ML-r2SCAN+rVV10 predicts that the beryllium bismuth sulfide BeBi4S7 in R-3m has a vibrational free energy (600 K) of -169 meV/atom.
ML-r²SCAN predicts that GaSb(BO3)2 in R-3 has a vibrational free energy (600 K) of 3 meV/atom.
ML-r²SCAN gives C2H3CuN4 in Pmc2_1 a vibrational free energy (600 K) of 89 meV/atom.
ML-r2SCAN+U predicts that the molybdenum iron indium oxide MoFeIn2O7 in C2 has a vibrational free energy (600 K) of -58 meV/atom.
ML-r²SCAN predicts that Tl2CuPbI3Br3O12 in P1 has a vibrational free energy (600 K) of -126 meV/atom.
ML-r2SCAN+rVV10 predicts that Gd10Ge2Te4S19 in I-42d has a vibrational free energy (600 K) of -157 meV/atom.
ML-r²SCAN predicts that CsAlAs2O7 in P-1 has a vibrational free energy (600 K) of -40 meV/atom.
ML-r2SCAN+rVV10 predicts that lutetium monotelluride in Fm-3m has a vibrational free energy (600 K) of -250 meV/atom.
ML-r²SCAN predicts that PtAl3 intermetallic in P6_3/mmc has a vibrational free energy (600 K) of -114 meV/atom.
ML-r²SCAN predicts that the bismuth gallium sulfide Bi3Ga5S12 in P-3m1 has a vibrational free energy (600 K) of -147 meV/atom.
ML-r²SCAN predicts that the cesium silver gallium fluoride Cs2AgGaF6 in Fm-3m has a vibrational free energy (600 K) of -157 meV/atom.
ML-r2SCAN+rVV10 gives the cadmium aluminum sulfide CdAl4S7 in Pmn2_1 a vibrational free energy (600 K) of -99 meV/atom.
ML-r²SCAN gives Ni4P6ON12 in I-43m a vibrational free energy (600 K) of 30 meV/atom.
ML-r2SCAN+rVV10 gives CdAl2Te2Se2 in Cccm a vibrational free energy (600 K) of -180 meV/atom.
ML-r²SCAN predicts that the scandium vanadium germanide ScVGe2 in Immm has a vibrational free energy (600 K) of -129 meV/atom.
ML-r²SCAN gives the cesium gold neptunium sulfide CsAuNpS3 in Cmcm a vibrational free energy (600 K) of -189 meV/atom.